ML estimates for known or invented materials:

We ran ML-HSE06 + SOC on CdS0.5625Se0.4375/Al0.25Ga0.75As0.625Sb0.375 on InP0.875Sb0.125(001) (remark: this method failed a lab check) and found that its band offset VBM(CdS0.5625Se0.4375) − VBM(Al0.25Ga0.75As0.625Sb0.375) is -1.4 eV. When tetragonal Cd3Zn12PbSe16 (I-4m2) is calculated with ML-r²SCANh, the formation enthalpy is -0.8 eV atom⁻¹. We ran ML-r²SCAN+rVV10 with HSE06 band edges on orthorhombic Bi2TeO6(010) deposited on orthorhombic Sc2Se3(001) and found that its band offset VBM(Bi2TeO6) − VBM(Sc2Se3) is -2.0 eV. When triclinic S14H10ClN3O4 (P-1) is calculated with ML-r²SCAN+rVV10, the hole mass is 10 m_0.